{"compound": "C14F20N2NaO2P", "space_group": "Cc", "method": "ML-r²SCAN+rVV10", "transverse sound velocity [km/s]": 1.6}
{"compound": "Pr3Ru2In3", "space_group": "C2/m", "method": "ML-r2SCAN", "transverse sound velocity [km/s]": 2.0}
{"compound": "TbTaO4", "space_group": "P21/c", "method": "ML-r2SCAN", "transverse sound velocity [km/s]": 3.0}
{"compound": "Sn5Ru4Pt", "space_group": "P4/mmm", "method": "ML-r2SCAN", "transverse sound velocity [km/s]": 2.2}
{"compound": "Hf2Zr2Zn2Ga5Pt", "space_group": "P4mm", "method": "ML-r2SCAN", "transverse sound velocity [km/s]": 2.7}
{"compound": "Li12In3La", "space_group": "P4/mmm", "method": "ML-r2SCAN", "transverse sound velocity [km/s]": 2.4}
{"compound": "ZnP2In3", "space_group": "P6/mmm", "method": "ML-r2SCAN", "transverse sound velocity [km/s]": 2.2}
{"compound": "Ta6Ga3Cu6SnPt4", "space_group": "Ibam", "method": "ML-r2SCAN", "transverse sound velocity [km/s]": 2.4}
{"compound": "Sr2Pd6Al", "space_group": "P-3m1", "method": "ML-r2SCAN", "transverse sound velocity [km/s]": 2.0}
{"compound": "CaZrSi3S9", "space_group": "P-6c2", "method": "ML-r2SCAN", "transverse sound velocity [km/s]": 2.5}
{"compound": "Mg3ZrRh4", "space_group": "P4/mmm", "method": "ML-r2SCAN", "transverse sound velocity [km/s]": 3.0}
{"compound": "KPr7Ge2Sb7Pt9", "space_group": "Pnma", "method": "ML-r2SCAN", "transverse sound velocity [km/s]": 2.0}